Estimates, from a fitted model

ML-estimated lattice part of the thermal conductivity [W/(m K)]:
PrAgS2: 1.1
Sr0.2Ca0.8Co1.84As2: 4.5
K8SiS6: 0.66
Bi0.5Ga1.5Te3: 0.8
ErSbPd: 5.0
Ag0.01Bi2S2.92Se0.08: 0.8
GdTe0.6Zn2.4: 2.2
LiSbCo: 3.5
Hg0.01Zn0.99S: 18
K2SrN2 (Pnma): 2.0
CaNaSb: 1.7
As(CuSe)3: 1.0
Cu0.0098Ag0.0002Bi2Te3: 1.0
SrPtSb2: 1.4
OsCd3: 2.0
Eu2Mg8Ir: 2.3
K2SnSb2: 0.76
NdAgSn: 3.1
PrCdIr: 2.7
ScTi3Sb2: 9
Cs5P3Sn: 0.55
ZrMgNi1.84Sb2Fe0.16: 2.6
La2SbN: 2.9
TiSn2: 3.5